Machine-learning estimates, not calculations

compound, functional, remark, result
Pb (001)/LaPO4 (001) interface, surrogate r2SCAN+rVV10, this method failed a lab check: a work of adhesion's change between two substrates, interfacial cleavage energy 0.38 J/m²
Rh (001)/PdSi (011) interface, surrogate r2SCAN+rVV10, "this method has passed no lab check, and failed one on pairs that react", interfacial cleavage energy 4.15 J/m²
cubic RuSi (100)/tetragonal MgF2 (100) junction, surrogate r2SCAN+rVV10, -, work of separation (WoS) 0.55 J/m²
trigonal MgI2 (0001)/cubic AlAs (110) junction, surrogate r2SCAN+rVV10, -, work of separation (WoS) 0.18 J/m²
rhombohedral PtCoO2 (0001)/orthorhombic Zr3AlN (001) junction, surrogate r2SCAN+rVV10, -, work of separation (WoS) 6.25 J/m²
Fddd SrN6(011) on R-3m B6P(10-11), surrogate r2SCAN+rVV10, -, work of separation (WoS) 1.56 J/m²
hexagonal Zr3Al3C5 (0001)/tetragonal AgInSe2 (103) junction, surrogate r2SCAN+rVV10, this method failed a lab check: work of separation, work of separation (WoS) 1.74 J/m²
tetragonal Hf2Ge (101)/hexagonal LaCu2 (10-11) junction, surrogate r2SCAN+rVV10, -, work of separation (WoS) 2.59 J/m²
cubic ThP (100)/orthorhombic LaAsTe (100) junction, surrogate r2SCAN+rVV10, this method failed a lab check: work of separation, work of separation (WoS) 0.94 J/m²
R-3c AlF3(10-14) on F-43m Li2AgSb(110), surrogate r2SCAN+rVV10, -, work of separation (WoS) 1.03 J/m²
hexagonal Co (0001)/cubic KCl (100) junction, surrogate r2SCAN+rVV10, this method failed a lab check: work of separation, work of separation (WoS) 0.43 J/m²
cubic ZrMo2 (111)/orthorhombic RuAs2 (010) junction, surrogate r2SCAN+rVV10, this method failed a lab check: work of separation, work of separation (WoS) 3.79 J/m²